54.2Bi$_{2}$O$_{3}$–33.3HfO$_{2}$–12.5Nb$_{2}$O$_{5}$ glass (mol%) was studied in ML-r²SCAN+rVV10 (remark: a learned potential made the glass), where its Young's modulus E equals 61 GPa. Within ML-r²SCAN+rVV10, a-Ge29Sb10Se61 (remark: a learned potential made the glass) is found to have a Young's modulus E of 19.3 GPa. amorphous C55Si35B10 oxynitride with 85% N was studied in ML-r²SCAN+rVV10 (remark: a learned potential made the glass), where its Young's modulus E equals 160 GPa. amorphous Si62B27Ca11 oxynitride with 39% N was studied in ML-r²SCAN+rVV10 (remark: a learned potential made the glass), where its Young's modulus E equals 101 GPa. Within ML-r²SCAN+rVV10, a-(PbO)0.844(Nb2O5)0.081(Y2O3)0.075 (remark: a learned potential made the glass) is found to have a Young's modulus E of 36.6 GPa. Within ML-r²SCAN+rVV10, a-(K2O)0.227(HfO2)0.417(ZrO2)0.356 (remark: a learned potential made the glass) is found to have a Young's modulus E of 75 GPa. Within ML-DFT (r2SCAN), a-Fe81P12Te7 (remark: a learned potential made the glass; the modulus is about 15% above a fully relaxed glass's) is found to have a Young's modulus E of 121 GPa. a-Si8B33N59 (at.%, 2.225 g/cm3) was studied in ML-r²SCAN+rVV10 (remark: a learned potential made the glass), where its Young's modulus E equals 154 GPa. Within ML-DFT (r2SCAN), Fe67Ta10P23 metallic glass (remark: a learned potential made the glass; the modulus is about 15% above a fully relaxed glass's) is found to have a Young's modulus E of 154 GPa. a-Si0.56B0.26Bi0.18O1.339N0.294 was studied in ML-r²SCAN+rVV10 (remark: a learned potential made the glass), where its Young's modulus E equals 64 GPa. a-(Al2O3)0.307(SiO2)0.536(ZrO2)0.157 was studied in ML-r²SCAN+rVV10 (remark: a learned potential made the glass), where its Young's modulus E equals 100 GPa. Within ML-r²SCAN+rVV10, amorphous Si92Ta8 oxynitride with 14% N (remark: a learned potential made the glass) is found to have a Young's modulus E of 86 GPa. Within ML-DFT (r2SCAN), Au67P33 metallic glass (remark: a learned potential made the glass; the modulus is about 15% above a fully relaxed glass's) is found to have a Young's modulus E of 62 GPa. Within ML-r²SCAN+rVV10, a-(HfO2)0.747(TiO2)0.2(Sc2O3)0.053 (remark: a learned potential made the glass) is found to have a Young's modulus E of 145 GPa. Within ML-r²SCAN+rVV10, 31.6Al$_{2}$O$_{3}$–47.4ZrO$_{2}$–21.1HfO$_{2}$ glass (mol%) (remark: a learned potential made the glass) is found to have a Young's modulus E of 148 GPa. Within ML-r²SCAN+rVV10, amorphous Ga63B28Si9 oxide (remark: a learned potential made the glass) is found to have a Young's modulus E of 84 GPa.